Within ML-HSE, a N atom occupying a S lattice site (N_S) in stannite Cu₂HgSnS₄ (remark: further charges may be stable) is found to have a donor level (+/0) above E_v of 0.08 eV.

Within ML-r²SCAN, the NiAs–diamond(110) interface is found to have an interfacial energy γ of 4.05 J/m².